Compound & Symmetry & Theory & Interband ε2 (5 eV) \\
\hline
VZn$_4$Ag & C2/c & ML-r2SCAN & 6.67 \\
Pd$_4$Au$_5$Ge & P4/mmm & ML-r2SCAN & 5.57 \\
PuOSi & P4/nmm & ML-r2SCAN & 6.41 \\
NiRh$_2$Pd$_2$ & P$\bar{3}$m1 & ML-r2SCAN & 4.59 \\
YCo$_8$Al$_4$ & R$\bar{3}$m & ML-r2SCAN & 6.86 \\
Ca$_3$PdGe$_3$ & C2/m & ML-r2SCAN & 6.64 \\
MgAu$_6$Co$_5$ & Immm & ML-r2SCAN & 5.97 \\
TiTcIrSn & I$\bar{4}$m2 & ML-r2SCAN & 12.0 \\
Pr$_2$Ga$_5$Au$_4$ & R$\bar{3}$m & ML-r2SCAN & 6.61 \\
Ti$_6$Mn$_6$Co$_4$Ag$_3$Mo$_8$ & P4mm & ML-r2SCAN & 10.7 \\
Tb$_5$Al$_4$ & P6$_3$/mcm & ML-r2SCAN & 7.25 \\
SrMg$_2$CuAu$_4$ & R$\bar{3}$m & ML-r2SCAN & 3.75 \\